ML-DFT-r2SCAN gives Ga₃HfBN₃ (space group Pm3̄m) an estimated energy gap of 0.00 eV.
ML-r²SCAN+rVV10 with HSE06 band edges predicts that P2/c GdTaO4(001) on F-43m TmNiSb(110) (remark: 4f levels left out) has a valence band offset (film relative to the substrate) of -4.51 eV.